A fitted model's guesses (not first-principles results):

According to ML-DFT-r2SCAN, La3Rh2Pt [C2/c] has a formation energy from the elements of -0.9 eV per atom.
At the ML-RPBE level, the (101) surface of YScTe [P4/nmm] shows an Ead of H using RPBE of -1.0 eV.
According to an ML model of a learned potential, Ta0.44Si0.36La0.2O1.49N0.42 glass has a density ρ of 5.9 g cm⁻³.
According to ML-HSE06 on a learned potential's paths, Ba vacancy (v_Ba) diffusion in BaIr2O6 [Cmm2] (ion charge: 2, path: the easiest) has a diffusion barrier of 1.8 eV.
At the ML-DFT-HSE06 level, a Zn2GeAs4(101) slab [Pnma] (from the bulk band edges) shows an ionisation energy of 4.8 eV.
According to ML-r²SCAN+rVV10 with HSE06 band edges, interstitial Pb in SrPbTi2S6 [P21/m] (in the growth that favours it most) (remark: further charges may be stable) has a defect formation energy at mid-gap of 1.6 eV.
At the ML-DFT-r2SCAN level, BaIrZn3 [Pm-3m] shows a rigidity modulus of 27 GPa.
At the ML-DFT-r2SCAN level, Sr2Y2CrO8 [Cm] shows a hole effective mass of 4 m_0.
At the ML-DFT-r2SCAN level, TiRhIrCu [Pmmm] shows a predicted band-gap energy of 0.0 eV.
At the ML-r²SCAN+rVV10 level, a KAg3Te2(001) slab [C2/m] shows an ionisation energy of 2.9 eV.
According to ML-r²SCAN+rVV10, Sb(0001) on Ga-ended Ti2GaC(0001) (211 MAX structure) (remark: this method failed a lab check) has a work of interfacial separation per unit area of 0.8 J m-2.
At the ML model of a dielectric-dependent hybrid + spin-orbit coupling level, the β-Al1.25In0.25Ga0.5O3/β-In0.25Al0.75GaO3 interface, coherently strained to (−201)-oriented β-AlIn0.25Ga0.75O3 (remark: this method failed a lab check) shows a valence-band offset (β-Al1.25In0.25Ga0.5O3 minus β-Al0.75In0.25GaO3) of -0.2 eV.
At the ML-r²SCAN+rVV10 level, orthorhombic SrHfO3 (010) on top of C-type Dy2O3 (110) (remark: this method failed a lab check) shows an interface separation energy of 2.4 J m-2.
According to ML-RPBE, a Ni5Rh4(301) slab [I4/mmm] has a RPBE-calculated adsorption energy E_ads for OH of 0.1 eV.
At the ML-DFT-HSE06 level, K8La8ZnHg7S24 [P3] shows a predicted band-gap energy of 2.8 eV.
According to ML-DFT-r2SCAN, a Ba2CuGa3(012) slab [Fmmm] has a workfunction of 2.9 eV.